Surrogate-model predictions

* Ag(001) on Mo2N(101) (anti-anatase structure): ML-r2SCAN+rVV10 (remark: this method has passed no lab check, and failed one on pairs that react) work of separation W_sep 2.1 J m⁻²
* P4/nmm ZrSiSe(001) on Pm-3m HfIr3(100): ML-r2SCAN+rVV10 work of separation W_sep 2 J m⁻²